Provenance: each value below was estimated by a machine-learned model emulating the named method, and none was calculated or measured. Some random noise has been added.

In the case of a layer of Cu (001) on a substrate of VSi-terminated V3Si (001) with boron at a coverage of 1/3 ML sandwiched between them (remark: not checked against measurements), the work of separation (relaxed, with the impurity staying on whichever surface gives the lower energy) from ML-predicted r2SCAN is 3.4 J m-2.
Method: ML-predicted r2SCAN; property: relaxed separation work (lower of the values for leaving the impurity on the film or on the substrate); structure: the Ni (111)/baddeleyite-type ZrO2 (001) boundary decorated with sulfur at a coverage of 0.13 ML (remark: not checked against measurements); value: about 0.7 J m-2.
The ML-predicted r2SCAN functional places the work of adhesion (energy per area to part the interface into relaxed surfaces, leaving the impurity where the energy is lower) for an overlayer of Tl (0001) on Al-terminated AlB2 (0001) with manganese at a dose of 1.1e15 cm^-2 at the buried interface (remark: not checked against measurements) at 2.1 J m-2.
The predicted work of separation for polar orthorhombic hafnia-type ZrO2 (210) covered first with a sheet density of 1.2e15 nitrogen atoms per cm² and then with TiN (001) (remark: this method failed a lab check: a work of adhesion's change between two substrates), using ML-predicted r2SCAN+rVV10, is 0.5 J m-2.
For the work of separation (relaxed separated slabs minus the joined interface, per unit area, with the impurity on its preferred side) for Ag (111) in contact with SnO2 (100) across an interface containing hydrogen at a coverage of 0.90 ML (remark: this method failed a lab check: a work of adhesion's change between two substrates), the ML-predicted r2SCAN+rVV10 value is 0.5 J m-2.
Here the relaxed work of separation (impurity left on the energetically preferred surface) for the Sb (0001)/B-terminated ScB2 (11-21) junction incorporating 10.5 atoms/nm² of hydrogen (remark: this method has passed no lab check, and failed one on pairs that react) is given by ML-predicted r2SCAN+rVV10 as 0.3 J m-2.
The ML-predicted r2SCAN value of the interfacial work of separation for the Pt3Sn (111)/Pd-terminated PdCoO2 (0001) interface after the addition of an amount of fluorine equivalent to 0.83 ML (remark: not checked against measurements) is 1.8 J m-2.
In the case of NiGe (111) covered first with 1/3 ML of sulfur and then with Os (0001) (remark: not checked against measurements), the relaxed work of adhesion from ML-predicted r2SCAN is 0.6 J m-2.
